Calculated results with some random noise added

{"compound": "low quartz (SiO2)", "system": "Hf on Si's site next to interstitial O", "method": "approximate HSE06", "binding energy, neutral complex from neutral partners [eV]": -0.21}
{"compound": "beta-Si3N4", "system": "single Ti atom replacing Si directly beside substitutional C on the Si site", "method": "approximate HSE06", "binding energy (positive if they attract) (C_Si(0) + Ti_Si(-1) → C_Si–Ti_Si(-1)) [eV]": 0.65}
{"compound": "HfZrO4", "space_group": "Pc", "system": "V_O vacancy next to a H_i interstitial, an ordered alloy", "method": "approximate HSE06", "remark": "the atom fills the vacancy", "binding energy (positive if they attract) (between neutral defects) [eV]": 3.03}
{"compound": "wurtzite GaN", "space_group": "P63mc", "system": "interstitial F beside Li substituting for Ga", "method": "approximate HSE06", "remark": "Li_Ga–F_i can rearrange into a lower defect; F_i can rearrange into a lower defect", "binding energy (positive if they attract) (Li_Ga(-2) + F_i(-1) → Li_Ga–F_i(-3)) [eV]": -0.58}
{"compound": "3C-SiC", "space_group": "F-43m", "system": "boron substituting for carbon next to an extra, interstitial hydrogen atom", "method": "approximate HSE06", "energy released by the reaction B_C(-1) + H_i(+1) → B_C–H_i(0) [eV]": 1.74}
{"compound": "o-HfO2", "space_group": "Pca21", "system": "Mg on the Hf site next to Sc on the Hf site", "method": "approximate HSE06", "remark": "the host may rearrange around Mg_Hf(0)", "binding energy of the neutral pair [eV]": 0.73}
{"compound": "α-Al2O3", "system": "Ti at a site normally held by Al immediately neighbouring Zr on the Al sublattice", "method": "approximate HSE06", "binding energy (attraction positive) for Ti_Al(-1) + Zr_Al(-1) → Ti_Al–Zr_Al(-2) [eV]": 1.06}
{"compound": "BN", "space_group": "F-43m", "system": "nearest-neighbor pair of silicon on the boron site and sulfur replacing a nitrogen atom", "method": "approximate HSE06", "binding energy (positive if they attract) (between neutral defects) [eV]": 1.06}
{"compound": "wurtzite AlN", "space_group": "P63mc", "system": "Ca_Al-Mg_Al complex", "method": "approximate HSE06", "binding energy at E_F = the valence band's top [eV]": 0.81}
{"compound": "rhombohedral LaAlO3", "system": "Hf on Al's site next to a vacancy of O", "method": "approximate HSE06", "binding energy of the neutral pair [eV]": -0.16}
{"compound": "diamond cubic Si", "space_group": "Fd-3m", "system": "P on Si's site next to Sb on Si's site", "method": "approximate HSE06", "complex binding energy, P_Si(+1) + Sb_Si(+1) + 2 e⁻ → P_Si–Sb_Si(0) [eV]": 0.49}
{"compound": "zircon, ZrSiO4", "system": "complex of Al replacing a Si atom and an Al_Si substitution", "method": "approximate HSE06", "binding energy (positive if they attract) (Al_Si(-1) + Al_Si(-1) → Al_Si–Al_Si(-2)) [eV]": -0.2}
{"compound": "germanium", "system": "complex of a C_Ge substitution and Sn substituting for Ge", "method": "approximate HSE06", "binding energy at E_F = mid-gap [eV]": -0.12}
{"compound": "zinc-blende AlAs", "system": "H_i-H_i complex", "method": "approximate HSE06", "complex binding energy with E_F at mid-gap [eV]": 1.7}
{"compound": "monoclinic Ga2O3", "system": "Ti_Ga-V_O pair", "method": "approximate HSE06", "charge-conserving binding energy for Ti_Ga(+1) + v_O(0) → Ti_Ga–v_O(+1) [eV]": -0.56}
{"compound": "CuAu-type InGaAs2", "system": "S_As-V_As complex, an ordered alloy", "method": "approximate HSE06", "binding energy, neutral complex from neutral partners [eV]": 0.28}